Predictions of a model fitted to DFT for known or invented materials:

| crystal | space group | case | theory | remark | result |
|---|---|---|---|---|---|
| Sc3WO7(130) | C2221, no. 20 | - | ML-r2SCAN | - | ionization potential 4.2 eV |
| Sr3AlN3 | P21/c | interstitial N, in the growth that favours it most | ML-r2SCAN with HSE06 band edges | further charges may be stable | formation energy with Fermi level in mid gap 1.9 eV |
| CsNaY2Se4O16 | P1 | - | ML-r2SCAN | - | hole mass 16 m_e |
| amorphous SiO2/HfO2 with an oxide layer of 50% Be and 50% Nd | - | - | ML-r2SCAN | a learned potential made the glass; this method failed a lab check; the HfO2 is largely crystalline | threshold shift -0.31 V |